ML estimates for real and hypothetical materials.

ML-HSE06 gives a bromine-for-sulfur substitution in BaS3 in P-42_1m (remark: further charges may be stable) a (0/-1) CTL above the VBM of 1.28 eV.
ML-r2SCAN with HSE06 band edges gives a lead-for-yttrium substitution in YAs3O9 in P2_1/m (remark: further charges may be stable) a (0/-1) CTL above the VBM of 1.96 eV.
ML-HSE06 predicts that a tin-for-antimony substitution in Ba5Sb4 in Cmce (remark: further charges may be stable) has a (0/-1) CTL above the VBM of 0.13 eV.
ML-HSE06 gives N on Se's site in Tb9Te4As3Se2O3 in I-42m (remark: further charges may be stable; 4f levels left out) a (0/-1) CTL above the VBM of 0.00 eV.
ML-r2SCAN with HSE06 band edges gives a lithium-for-calcium substitution in Ca3In2As4 in C2/c (remark: further charges may be stable) a (0/-1) CTL above the VBM of 0.00 eV.
ML-HSE06 gives a nitrogen-for-oxygen substitution in In3Ga9O17 in P6_3/mmc (remark: further charges may be stable) a (0/-1) CTL above the VBM of 0.80 eV.
ML-HSE06 predicts that Ge on Bi's site in BaBi2B4O10 in P21/c (remark: further charges may be stable) has a (0/-1) CTL above the VBM of 2.23 eV.
ML-r2SCAN+rVV10 with HSE06 band edges predicts that a thulium-for-tungsten substitution in WSe2 in P6_3/mmc (remark: further charges may be stable; 4f levels left out) has a (0/-1) CTL above the VBM of 0.32 eV.
ML-r2SCAN+rVV10 with HSE06 band edges predicts that Bi vacancy in Y2Bi4Te3Se15 in P-1 (remark: further charges may be stable) has a (0/-1) CTL above the VBM of 0.30 eV.
ML-HSE06 predicts that a nitrogen interstitial in Si3N4 in Fd-3m (remark: further charges may be stable) has a (0/-1) CTL above the VBM of 2.76 eV.
ML-r2SCAN with HSE06 band edges gives a tin-for-bromine substitution in Ge(OH)Br in P-1 (remark: further charges may be stable) a (0/-1) CTL above the VBM of 1.83 eV.
ML-HSE06 gives a phosphorus-for-arsenic substitution in Al5As3S3 in Pmm2 (remark: further charges may be stable) a (0/-1) CTL above the VBM of 2.43 eV.
ML-HSE06 predicts that N on O's site in Na2HgO2 in I4/mmm (remark: further charges may be stable) has a (0/-1) CTL above the VBM of 2.47 eV.
ML-r2SCAN with HSE06 band edges gives N on O's site in SiO2 in C2/c (remark: further charges may be stable) a (0/-1) CTL above the VBM of 3.69 eV.
ML-r2SCAN+rVV10 with HSE06 band edges predicts that Sb on Se's site in Al4SnSe7 in Pc (remark: further charges may be stable) has a (0/-1) CTL above the VBM of 1.22 eV.
ML-HSE06 predicts that an oxygen-on-fluorine antisite defect in BaY2C2O7F2 in P-1 (remark: further charges may be stable) has a (0/-1) CTL above the VBM of 1.91 eV.